At the ML-r2SCAN+rVV10 level, monolayer SnS on Td-WTe2 shows an unrelaxed work of separation W_sep of 0.32 J m-2. According to ML-r2SCAN+rVV10, C4H14O6V2Ge (space group P21/c, #14) has a valence-band hole effective mass of 16.6 m0. At the ML-r2SCAN+rVV10 level, the (110) surface of CuPdO3 (space group C2/m) shows a γ_surf of 1.40 J m-2. According to ML-r2SCAN with HSE06 band edges, a MnNi3 contact on Ge(110) (remark: this method failed a lab check) has a ΦBn of 0.53 eV. At the ML-r2SCAN+rVV10 level, amorphous Ge0.49Sr0.22Al0.17B0.12O1.635 (remark: a learned potential made the glass) shows a density ρ of 3.90 g/cm3. According to ML-HSE06, the (100) surface plane of chromic fluoride (space group C2/c, #15) (from the bulk band edges) has an IP of 10.13 eV. According to ML-r2SCAN+rVV10 with HSE06 band edges, the WSi2N4 monolayer/TaC(100) interface (remark: this method failed a lab check) has a ΦBn of 0.39 eV. According to ML-r2SCAN+rVV10 with HSE06 band edges, a NaBr(110)/Cu3VSe4(110) heterostructure has a VBM of NaBr relative to Cu3VSe4 of -2.40 eV. At the ML-r2SCAN with HSE06 band edges level, nitrogen at the oxygen position in Hf3Al2BO9 (space group C2/m, #12) (remark: further charges may be stable) shows a (0/1−) defect level above the top of the valence band of 0.26 eV. At the ML-r2SCAN level, amorphous As19Se50Si31 (remark: a learned potential made the glass) shows a static relative permittivity εr of 7.26. At the ML-r2SCAN level, the (10-2) surface plane of LaNb6ThSe4Ga4 (space group P2/m, #10) shows an E_ads(F) from r2SCAN of -2.40 eV. At the ML-HSE06 + spin-orbit coupling level, In0.5Al0.125Ga0.375As0.6875P0.3125/Al0.9375Ga0.0625As0.5P0.375Sb0.125 on In0.0625Ga0.9375As(001) (remark: this method failed a lab check) shows a VBM of In0.5Al0.125Ga0.375As0.6875P0.3125 relative to Al0.9375Ga0.0625As0.5P0.375Sb0.125 of 0.31 eV. According to an ML model of a dielectric-dependent hybrid + spin-orbit coupling, the LaLuO3/PbZrO3 heterojunction, coherently strained to (001)-oriented SrSnO3 (remark: this method failed a lab check) has a VBM of LaLuO3 relative to PbZrO3 of -0.34 eV. According to ML-r2SCAN+U, AlGe3O8 (space group C2/m, #12) has a G-modulus of 133 GPa. According to ML-HSE06, AlZnAg2PO6 (space group P1, #1) has an estimated energy band gap of 2.84 eV. At the ML-r2SCAN+rVV10 with HSE06 band edges level, MnPt(001) on top of BeO(10-10) (remark: this method failed a lab check) shows a ΦBn of 4.96 eV. At the ML-r2SCAN+rVV10 with HSE06 band edges level, the MoS2 monolayer/WSi2(110) interface (remark: this method failed a lab check) shows a ΦBn of 0.50 eV. At the ML-r2SCAN level, Pt31GeS32 (space group Cm, #8) shows an ion-clamped dielectric constant (r²SCAN) of 14.0. According to ML-r2SCAN, LaW2SbO9 (space group C2/c) has an ion-clamped dielectric constant (r²SCAN) of 3.61. According to ML-r2SCAN, the (110) surface plane of MgPdCu2 (space group P4/mmm, #123) has a H2O adsorption energy (r2SCAN) of -0.63 eV. At the ML-HSE06 level, a manganese vacancy in Cu2CoMnO4 (space group P2/m, #10) (remark: further charges may be stable) shows a (0/1−) defect level above the top of the valence band of 0.60 eV. At the ML model of the study of adsorption in HSE06+D4 (starting from r2SCAN+rVV10's structures) level, the (010) surface plane of Ag2CdGeTe3Se (space group Cm, #8) shows an E_ads(O) from HSE06+D4 of 1.46 eV. According to ML-r2SCAN, a crystalline W3HfN4 electrode on Al2O3 (remark: a learned potential made the glass; this method failed a lab check) has an effective gate work function φm,eff of 4.67 eV. At the ML-r2SCAN+rVV10 with HSE06 band edges level, WC(10-10) on top of AlN(11-20) (remark: this method failed a lab check) shows a ΦBn of 2.63 eV.